Calculated results with some random noise added

1. monoclinic HfO2 [P21/c], Mg_Hf-Mg_Hf complex: approximate HSE06 (remark: the host may rearrange around Mg_Hf–Mg_Hf(0); the host may rearrange around Mg_Hf–Mg_Hf(-1)) 0/-1 level, VBM-referenced 1.49 eV